ML-r2SCAN with HSE06 band edges gives a F atom occupying an O lattice site in ZnP$_2$O$_6$ in C2/c (growth conditions giving the lowest defect formation energy) (remark: further charges may be stable) a formation energy with Fermi level in mid gap of 0.6 eV.